Estimates for ideal, clean interfaces

When orthorhombic PbBr2(001)/orthorhombic OsAs2(010) is calculated with surrogate r2SCAN+rVV10, the work of separation per unit area is 0.59 J/m². We ran surrogate r2SCAN+rVV10 on rhombohedral Ni3Se2(11-20)/trigonal Ag2F(01-11) and found that its work of separation per unit area is 1.88 J/m². We ran surrogate r2SCAN+rVV10 on hexagonal MgTe(10-10)/B3 AlSb(111)A and found that its work of separation per unit area is 0.74 J/m². We ran surrogate r2SCAN+rVV10 on γ-Ni(111)/tetragonal ZrAl3(001) and found that its work of separation per unit area is 4.18 J/m². We ran surrogate r2SCAN+rVV10 on tetragonal Cr5B3(101)/tetragonal FeNi(001) and found that its work of separation per unit area is 5.4 J/m². When orthorhombic Cu3Sn(100)/rhombohedral CuAlO2(11-20) is calculated with surrogate r2SCAN+rVV10 (remark: this method failed a lab check: work of separation), the work of separation per unit area is 1.07 J/m². When face-centered cubic Pt(100)/tetragonal TiAlN2(001) [rock salt (100)] is calculated with surrogate r2SCAN+rVV10, the work of separation per unit area is 3.93 J/m². We ran surrogate r2SCAN+rVV10 on ilmenite-type CaSnO3(01-12)/cubic SnF3(111) and found that its work of separation per unit area is 1.16 J/m². We ran surrogate r2SCAN+rVV10 on cubic ScAl3(100)/orthorhombic CaSnO3(010) (remark: this method failed a lab check: work of separation) and found that its work of separation per unit area is 2.79 J/m². When MgCu2-type YPt2(111)/delafossite PtCoO2(0001) is calculated with surrogate r2SCAN+rVV10, the work of separation per unit area is 5.34 J/m². We ran surrogate r2SCAN+rVV10 on Al(001)/Ti-terminated Ti2SC(0001) (remark: this method has passed no lab check, and failed one on pairs that react) and found that its interface separation energy is 3.91 J/m². We ran surrogate r2SCAN+rVV10 on Pm-3m CoAl(110) on I-42m V3S(110) and found that its work of separation per unit area is 3.27 J/m².